{"formula": "trigonal SrBe2N2", "sg": "P-3m1, no. 164", "xc": "ML-DFT (r2SCAN)", "mean electron mass [electron masses]": 0.51}
{"formula": "orthorhombic SrTi8O16", "sg": "Immm, no. 71", "xc": "ML-r2SCAN+U", "mean electron mass [electron masses]": 5.3}
{"formula": "Fr7SnBiPH3", "sg": "P21/m", "xc": "ML-r2SCAN+rVV10", "mean electron mass [electron masses]": 0.270}
{"formula": "rhombohedral SrLaO3", "sg": "R3, no. 146", "xc": "ML-r2SCAN, without spin-orbit coupling, over all directions", "mean electron mass [electron masses]": 6.4}
{"formula": "Cs2CeSe3S12", "sg": "R3m", "xc": "ML-DFT (r2SCAN)", "mean electron mass [electron masses]": 40}
{"formula": "rhombohedral Y4AgBiS8", "sg": "R3m, no. 160", "xc": "ML-r2SCAN+rVV10", "mean electron mass [electron masses]": 0.77}
{"formula": "monoclinic Mg2Ge2SbP3", "sg": "C2, no. 5", "xc": "ML-r2SCAN+rVV10", "mean electron mass [electron masses]": 0.31}
{"formula": "triclinic Sr13W8O30", "sg": "P-1, no. 2", "xc": "ML-r2SCAN+U", "mean electron mass [electron masses]": 1.68}
{"formula": "monoclinic Sr3Ti2Te3O16", "sg": "Cm, no. 8", "xc": "ML-r2SCAN+U", "mean electron mass [electron masses]": 0.99}
{"formula": "monoclinic LiTlZnO3", "sg": "P2_1/m, no. 11", "xc": "ML-DFT (r2SCAN)", "mean electron mass [electron masses]": 0.28}
{"formula": "orthorhombic Gd3BiO4Cl4", "sg": "Amm2, no. 38", "xc": "ML-DFT (r2SCAN)", "mean electron mass [electron masses]": 4.6}
{"formula": "orthorhombic TlCdAlCl6", "sg": "Imma, no. 74", "xc": "ML-DFT (r2SCAN)", "mean electron mass [electron masses]": 1.18}
{"formula": "triclinic K2MnGeCl6", "sg": "P-1, no. 2", "xc": "ML-r2SCAN+U+rVV10", "mean electron mass [electron masses]": 0.82}
{"formula": "triclinic C32H30S2", "sg": "P-1, no. 2", "xc": "ML-r2SCAN+rVV10", "mean electron mass [electron masses]": 3.6}
{"formula": "monoclinic BiTeAsO6", "sg": "C2, no. 5", "xc": "ML-r2SCAN+U", "mean electron mass [electron masses]": 0.87}
{"formula": "NaFe5Br12", "sg": "C2/m", "xc": "ML-r2SCAN+U+rVV10", "mean electron mass [electron masses]": 17.1}
{"formula": "rhombohedral AlCrF6", "sg": "R-3, no. 148", "xc": "ML-r2SCAN+U", "mean electron mass [electron masses]": 6.1}
{"formula": "cubic Ag3NbS4", "sg": "P-43m, no. 215", "xc": "ML-r2SCAN+rVV10", "mean electron mass [electron masses]": 1.56}
{"formula": "VBaYB6O12", "sg": "R3", "xc": "ML-DFT (r2SCAN)", "mean electron mass [electron masses]": 3.1}
{"formula": "rhombohedral FeMo(PO4)3", "sg": "R3c, no. 161", "xc": "ML-DFT (r2SCAN)", "mean electron mass [electron masses]": 6.3}
{"formula": "rhombohedral Sr2La4Ti5O18", "sg": "R3m, no. 160", "xc": "ML-DFT (r2SCAN)", "mean electron mass [electron masses]": 2.11}
{"formula": "Ba8Hf7TiO24", "sg": "R3", "xc": "ML-DFT (r2SCAN)", "mean electron mass [electron masses]": 4.0}
{"formula": "NH4MgBr3", "sg": "P63", "xc": "ML-r2SCAN+U+rVV10", "mean electron mass [electron masses]": 0.34}
{"formula": "tetragonal Fe6In7GaO21", "sg": "P-4m2, no. 115", "xc": "ML-r2SCAN+U", "mean electron mass [electron masses]": 0.78}